A fitted model's guesses for materials that may not exist (not calculations).

We ran ML-DFT (r2SCAN) on tetragonal CaCu2Rh2 [I4/mmm, no. 139] and found that its constant-volume specific heat capacity at 298 K is 0.320 J/(g K).